Approximate values from a learned model for possibly hypothetical materials:

Within ML-r2SCAN+U, MnAsF4 (I41/amd) is found to have a hole effective mass mp* of 1.7 m₀.